Estimates, from a fitted model

For each compound: ML-estimated band-gap energy [eV]; ML-estimated modulus of compression [gigapascals]
MgAg2GeS4: 2.7 58
Ce3Ta3In2O15: 2.8 141
B0.99Sb0.01F3 (space group No. 176): 9.1 5.7
Tl2ZnInTe5Al: 1.2 23.3
Cu0.275Ni0.275Ag0.4InTe2: 0.70 39.0
Cu0.92Ni0.08O: 1.4 120
Sr14Zr2Br18O9: 4.6 33.3
NiSnSe (space group No. 29): 0.28 101
Na3AlCrS7: 1.7 31.0
KAg2BiO3: 2.3 34.3
Cd4Ge2O7(OK)2 (space group No. 36): 3.2 71
Tl4TeSe5: 0.9 25.2
CsPbBr0.99Cl2.01: 2.7 18.9
CuMnO3 (space group No. 62): 1.2 121
Na5H3Se5O14: 4.9 30.8
NaIn0.95Fe0.05O2: 3.2 109
BeSiAs2: 1.7 87
Sc0.3Te0.7Co0.74Sb1.76: 0.19 79
Sc2Bi3Se7Cl: 0.8 43.9
AlAs0.996N0.004: 2.1 74
Mg0.04Sr7.967Ge2.043Bi7.949Se24: 0.70 41.6
Ga0.96Al0.04N: 3.4 201
S0.7Se0.3 (space group P21/c): 2.3 10.3
Eu0.02Er0.98BiTeO6: 3.3 132
Cu0.68Ag0.3In0.6Ga0.4Te2: 1.1 43.3
K4Sn(PbI4)3: 1.7 13.5
Sm1.2Er0.8EuO4: 2.5 121
BiSCl0.39I0.61: 1.7 26.2
Na0.8K0.2TbS2: 3.6 46.7
AlSb0.9As0.1 (space group F-43m): 1.6 58
GaSb0.97Bi0.03: 0.59 56
Fe0.14Ni0.86O: 3.7 191